Output of a DFT surrogate for materials that may not exist.

formula, space group, case, functional, diffusion barrier [eV]
Ca1 In2 P2, P2₁/m, "Ca vacancy hopping, ion charge: 2, path: the easiest", ML-HSE06 on a learned potential's paths, 1.27
TiC7O16, Immm, "O migration by the vacancy mechanism, charge: -2, path: the easiest", ML-HSE06 on a learned potential's paths, 0.83
B1 Ca2 Ni1, P6̄m2, "B vacancy hopping, path: the easiest", ML-r2SCAN on a learned potential's paths, 1.34
Hf2AlNi, P63/mmc, "Al migration by the vacancy mechanism, path: the easiest", ML-r2SCAN on a learned potential's paths, 1.08
O7 Pa2 Ra2, Imma, "Ra vacancy hopping, ion charge: 2, path: the easiest", ML-r2SCAN on a learned potential's paths, 1.65
Al1 Y1, Cmcm, "Al vacancy hopping, path: the easiest", ML-r2SCAN on a learned potential's paths, 0.63
Co1 Ir1 Rb1 S3, P2₁/m, "Ir vacancy hopping, ion charge: 1, path: the easiest", ML-r2SCAN on a learned potential's paths, 1.97
MnB2, R-3m, "B migration by the vacancy mechanism, path: the easiest", ML-r2SCAN on a learned potential's paths, 0.83
ordered CaHf₀.₅Zr₀.₅ZnO₄, P1, "Zn vacancy hopping, ion charge: 2, path: the easiest", ML-r2SCAN on a learned potential's paths, 1.13
Ba3SrIn4, P4/mmm, "In migration by the vacancy mechanism, path: the easiest", ML-r2SCAN on a learned potential's paths, 1.01
Al4 S8 Si1, F4̄3m, "Al vacancy hopping, ion charge: 2, path: the easiest", ML-HSE06 on a learned potential's paths, 0.98
Co2 Ir15 Mn3, P3̄1c, "Ir vacancy hopping, path: the easiest", ML-r2SCAN on a learned potential's paths, 2.31
O6 Sc1 Y3, Cmc2₁, "O vacancy hopping, ion charge: -2, path: the easiest", ML-HSE06 on a learned potential's paths, 0.68
B3 SrS, -, "Sᵢ diffusion, path: the easiest", ML-r2SCAN+rVV10 on a learned potential's paths, 0.61
Co1 Cu4 O12 Ta3, R3, "Oᵢ diffusion, ion charge: -2, path: the easiest", ML-r2SCAN on a learned potential's paths, 0.83
Ga1 Sb4 Tl3, P4̄3m, "Tl vacancy hopping, ion charge: 3, path: the easiest", ML-r2SCAN+rVV10 on a learned potential's paths, 1.09